{"compound": "CoGa2GeO6", "space_group": "#148", "method": "ML-r2SCAN+U", "vibrational Helmholtz free energy at 298 K [meV/atom]": 52}
{"compound": "Dy2Ge4Ir2LaNi5", "space_group": "#156", "method": "ML-r²SCAN", "vibrational Helmholtz free energy at 298 K [meV/atom]": -29}
{"compound": "SrAuIn", "space_group": "Pnma", "method": "ML-r²SCAN", "vibrational Helmholtz free energy at 298 K [meV/atom]": -69}
{"compound": "CaO5Si2", "space_group": "#64", "method": "ML-r²SCAN", "vibrational Helmholtz free energy at 298 K [meV/atom]": 77}
{"compound": "Sr3ZrTi2O9", "space_group": "Pmm2", "method": "ML-r²SCAN", "vibrational Helmholtz free energy at 298 K [meV/atom]": 25}
{"compound": "EuHfO8P2", "space_group": "#2", "method": "ML-r²SCAN", "vibrational Helmholtz free energy at 298 K [meV/atom]": 60}
{"compound": "Cl6MgZn2", "space_group": "#162", "method": "ML-r2SCAN+rVV10", "vibrational Helmholtz free energy at 298 K [meV/atom]": -19}
{"compound": "BO3Se3Y3", "space_group": "#2", "method": "ML-r²SCAN", "vibrational Helmholtz free energy at 298 K [meV/atom]": 18}
{"compound": "AsH2RbZn2", "space_group": "#63", "method": "ML-r²SCAN", "vibrational Helmholtz free energy at 298 K [meV/atom]": 23}
{"compound": "ZnGaAlSe4", "space_group": "I-4", "method": "ML-r2SCAN+rVV10", "vibrational Helmholtz free energy at 298 K [meV/atom]": -21}
{"compound": "BrO4Y3", "space_group": "#63", "method": "ML-r²SCAN", "vibrational Helmholtz free energy at 298 K [meV/atom]": 18}
{"compound": "Na12Cd2Hg3SbI19", "space_group": "R-3", "method": "ML-r2SCAN+rVV10", "vibrational Helmholtz free energy at 298 K [meV/atom]": -81}